Surrogate-model predictions

Formula, Symmetry, Case, Functional, Remark, Result
ZnTe, -, "Hf_i in charge state +1, zinc-blende", ML-estimated r2SCAN, -, rate-limiting migration barrier 1.61 eV
c-Si, -, interstitial Cr atom as a nearest neighbour of the S_Si substitutional defect, surrogate HSE06, -, binding energy evaluated at mid-gap 0.9 eV
zinc-blende GaAs, -, Be_Ga-F_i complex, estimated HSE06, shallow levels aren't counted, thermodynamic 0/-2 level above the valence band 0.72 eV
bulk 2H-WS2, -, N at a site normally held by S next to Se at a site normally held by S, surrogate HSE06, shallow levels aren't counted, "0/-1 level, VBM-referenced 0.16 eV"
rutile SnO2, -, nearest-neighbor pair of Zr replacing a Sn atom and In in place of one Sn atom, ML-HSE06, -, binding energy with pair and constituents neutral 0.36 eV
monoclinic ZrO2, -, complex of substitutional Fe on the Zr sublattice and substitutional Ni on the Zr sublattice, surrogate HSE06, shallow levels aren't counted, thermodynamic charge transition level (0/-1) from the valence band 1.31 eV
4H-SiC, P63mc, P on Si's site next to a vacancy of Si, surrogate HSE06, shallow levels aren't counted, ε(0/-1) referenced to the valence band edge 1.85 eV
HfZrO4, Pc, "vacant Zr site with Lu substituting for Hf as its nearest neighbour, an ordered alloy", surrogate HSE06, -, binding energy of the pair in charge state -1 0.43 eV
cubic Y2O3, Ia-3, Ba atom occupying an Y site beside Al at an Y site, ML-estimated HSE06, -, pair binding energy for a Fermi level at mid-gap 0.52 eV
diamond, -, Mg_C-Cu_i complex, ML-HSE06, shallow levels aren't counted, ε(+1/0) measured down from the conduction band edge 3.81 eV
orthorhombic Si2N2O, -, one As atom in place of a host N atom and Cl at a site normally held by N on neighbouring sites, ML-predicted HSE06, shallow levels aren't counted, location of ε(0/-2) above the valence band edge 5.65 eV
β-Ga2O3, -, Hf substituting for Ga next to substitutional Mo on the Ga sublattice, surrogate HSE06, -, binding energy for Hf_Ga(+1) + Mo_Ga(+2) → Hf_Ga–Mo_Ga(+3) -0.69 eV
AlN, P63mc, "Cr migration by the interstitial mechanism, wurtzite, charge +1", estimated r2SCAN, -, migration barrier 2.16 eV
α-Al2O3, R-3c, interstitial H atom and the Be-on-Al substitution side by side, ML-predicted HSE06, shallow levels aren't counted, (+1/0) level measured from the valence band maximum 0.63 eV
MoS2, -, "+3 state of interstitially diffusing Sc, bulk 2H", ML-r2SCAN, -, migration energy 1.31 eV
Cu2O, Pn-3m, Cl on O's site next to Hf on Cu's site, surrogate HSE06, shallow levels aren't counted, transition level for +2/0 relative to the VBM 0.56 eV
CdTe, -, defect pair of an interstitial vanadium atom and Si at the Cd position, ML-predicted HSE06 hybrid DFT, -, pairing energy (energy released on pairing) for neutral defects 0.65 eV
rhombohedral perovskite LaAlO3, -, C_Al-Mo_Al pair, ML-predicted HSE06, -, binding energy (positive if they attract) (C_Al(+1) + Mo_Al(0) → C_Al–Mo_Al(+1)) 0.34 eV
"crystalline InGaZnO4, with Ga and Zn ordered in rows", -, complex of Y in place of one Ga atom and the In vacancy, estimated HSE06, -, fixed-charge binding energy for Y_Ga(0) + v_In(0) → Y_Ga–v_In(0) 0.49 eV
ZrSiO4, I41/amd, "interstitial Re diffusion, zircon-type, charge +2", ML-predicted HSE06, -, migration barrier 1.23 eV
hexagonal La2O3, P-3m1, As on O's site next to a vacancy of O, ML-HSE06, -, binding energy (positive if they attract) (As_O(-1) + v_O(+2) → As_O–v_O(+1)) 1.19 eV
BN, F-43m, empty N lattice site in the first coordination shell of Ga substituting for N, estimated HSE06, -, energy gain upon Ga_N(0) + v_N(+1) → Ga_N–v_N(+1) 1.76 eV
zinc-blende ZnSe, -, +2 state of mobile interstitial Ta, ML-estimated r2SCAN, -, migration barrier 1.31 eV
tetragonal SrTiO3, -, Ge occupying one Ti site paired with Nb occupying one Sr site at nearest-neighbour distance, ML-predicted HSE06, -, complex binding energy for total charge +1 -0.05 eV